Estimates from a network trained on simulations for materials that may not exist (not simulated directly).

Pm-3m FeCo(110) on F-43m ZnS(110)
functional: ML-r2SCAN+rVV10 with HSE06 band edges
remark: this method failed a lab check
n-type barrier height: 0.93 eV

C15 ScNi2(110) on top of cubic lanthanum aluminate (110)
functional: ML-r2SCAN+rVV10 with HSE06 band edges
remark: this method failed a lab check
n-type barrier height: 0.90 eV

Pm-3m VTc(100) on Fd-3m MgIn2S4(100)
functional: ML-r2SCAN+rVV10 with HSE06 band edges
remark: this method failed a lab check
n-type barrier height: 0.42 eV

hexagonal zirconium(10-10) on top of orthorhombic rhodium(III) sulfide (100)
functional: ML-r2SCAN+rVV10 with HSE06 band edges
remark: this method failed a lab check
n-type barrier height: 0.40 eV